Estimated by a model fitted to DFT

When F-43m VFeSb(110) on Pnma LaScO3(100) is calculated with ML-estimated r2SCAN+rVV10, the work of separation is 2.15 J/m². When an Al(100)/NbP(001) junction is calculated with ML-estimated r2SCAN+rVV10, the work of separation is 3.6 J/m². We ran ML-estimated r2SCAN+rVV10 on TiAl(101) on top of MgTiO₃(0001) (remark: this method failed a lab check: a work of adhesion's change between two substrates) and found that its work of separation is 1.72 J/m². When a Co₂MnSi(110)/V₃B₂(100) junction is calculated with ML-estimated r2SCAN+rVV10, the work of separation is 4.69 J/m².